Estimates, from a fitted model

# ML-estimated formation enthalpy per atom [eV/atom]; ML-estimated shear modulus μ [GPa]; ML-estimated bulk modulus [gigapascals]; ML-estimated room-temperature thermal conductivity [W/(m K)]; ML-estimated melting point T_m [K]
Sr2Si3ZnS9: -1.4 22.9 45.5 1.10 1264
Fe2TeO2: -1.1 35.9 76 6.4 1325
triclinic Na10Pb4O9 (P-1): -1.4 19.7 37.0 1.93 958
La3Ce2V2Sb9: -0.9 33.5 67 3.26 1570
Ga0.6HgTe1.28: -0.28 16.3 34.3 0.69 796
Sm0.1Nd0.9CoO2.985: -2.6 91 177 3.66 2026
K6Be8O11: -2.5 30.7 59 3.31 1464
Co3Al: -0.25 64 170 45.9 1536
LiYBr4: -2.0 8.9 18.3 0.88 815
InCuB: 0.07 54 126 52 1025
GdS2: -2.0 43.7 86 2.13 1835
Rb3ClO4: -1.3 8.6 21.9 0.77 779
AgSn: -0.01 20.5 62 55 625
hexagonal BaNi2In9 (P6/mmm): -0.28 26.0 56 29.0 918
K3LaCl6: -2.4 8.0 17.4 1.04 939
CaSiBi2Se6: -0.73 17.7 38.7 0.52 1112